Properties predicted by machine learning for materials that may not exist (not calculations)

Crystal & Space group & Method & E_coh [eV/atom] \\
\hline
BiGd2NbO8 & Cmmm & ML-r²SCAN & 5.96 \\
NaWAl4 & Pmma & ML-r²SCAN & 3.95 \\